ML-r2SCAN predicts that glassy SrLaTaOx (Sr:La:Ta = 46:37:17) (remark: a learned potential made the glass) has a static dielectric constant ε0 of 19. ML-r2SCAN predicts that glassy B–C–N (45 at.% B, 50 at.% C and 5 at.% N, 3.109 g/cm3) (remark: a learned potential made the glass) has a static dielectric constant ε0 of 14. ML-r2SCAN gives glassy Si-Al-Ti-O-N (cation ratio Si:Al:Ti = 73:22:5, N/(N+O) = 0.53) (remark: a learned potential made the glass) a static dielectric constant ε0 of 8. ML-r2SCAN gives amorphous Si65Hf35 oxynitride with 10% N (remark: a learned potential made the glass) a static dielectric constant ε0 of 8. ML-r2SCAN gives glassy TeHfTaOx (Te:Hf:Ta = 45:33:22) (remark: a learned potential made the glass) a static dielectric constant ε0 of 18. ML-r2SCAN gives amorphous Mo7Si4S89 (remark: a learned potential made the glass) a static dielectric constant ε0 of 5.6. ML-r2SCAN predicts that glassy Ag–Ge–S (25 at.% Ag, 58 at.% Ge and 17 at.% S) (remark: a learned potential made the glass) has a static dielectric constant ε0 of 27. ML-r2SCAN predicts that amorphous W35Zn32Si28Ge5 oxide (remark: a learned potential made the glass) has a static dielectric constant ε0 of 8. ML-r2SCAN predicts that glassy AlGeWOx (Al:Ge:W = 72:21:7) (remark: a learned potential made the glass) has a static dielectric constant ε0 of 9. ML-r2SCAN gives glassy AlSiPOx (Al:Si:P = 54:40:6) (remark: a learned potential made the glass) a static dielectric constant ε0 of 5.8. ML-r2SCAN predicts that glassy BiTaOx (Bi:Ta = 64:36) (remark: a learned potential made the glass) has a static dielectric constant ε0 of 27. ML-r2SCAN predicts that amorphous Hf71Si22P7 oxide (remark: a learned potential made the glass) has a static dielectric constant ε0 of 13. ML-r2SCAN gives glassy LaZrTeOx (La:Zr:Te = 46:45:9) (remark: a learned potential made the glass) a static dielectric constant ε0 of 23. ML-r2SCAN predicts that amorphous Sb60Te40 oxide (remark: a learned potential made the glass) has a static dielectric constant ε0 of 18. ML-r2SCAN gives glassy ZnInGaSnOx (Zn:In:Ga:Sn = 62:18:12:8) (remark: a learned potential made the glass) a static dielectric constant ε0 of 14. ML-r2SCAN gives glassy Si-Ca-O-N (cation ratio Si:Ca = 60:40, N/(N+O) = 0.22) (remark: a learned potential made the glass) a static dielectric constant ε0 of 9. ML-r2SCAN gives glassy TiGeBiOx (Ti:Ge:Bi = 60:20:20) (remark: a learned potential made the glass) a static dielectric constant ε0 of 23. ML-r2SCAN gives glassy Ge–Si–Te–Se (21 at.% Ge, 11 at.% Si, 34 at.% Te and 34 at.% Se) (remark: a learned potential made the glass) a static dielectric constant ε0 of 13. ML-r2SCAN predicts that amorphous As87Nb13 oxide (remark: a learned potential made the glass) has a static dielectric constant ε0 of 11. ML-r2SCAN predicts that glassy Si-Y-O-N (cation ratio Si:Y = 68:32, N/(N+O) = 0.65) (remark: a learned potential made the glass) has a static dielectric constant ε0 of 12. ML-r2SCAN predicts that glassy W–Ge–Te (27 at.% W, 12 at.% Ge and 61 at.% Te) (remark: a learned potential made the glass) has a static dielectric constant ε0 of 19. ML-r2SCAN gives glassy AlBSiTiOx (Al:B:Si:Ti = 42:39:13:6) (remark: a learned potential made the glass) a static dielectric constant ε0 of 5.9. ML-r2SCAN gives amorphous Si61Zr26Al13 oxynitride with 33% N (remark: a learned potential made the glass) a static dielectric constant ε0 of 10. ML-r2SCAN gives glassy Ge–Si–Te–Se (16 at.% Ge, 6 at.% Si, 21 at.% Te and 57 at.% Se) (remark: a learned potential made the glass) a static dielectric constant ε0 of 11.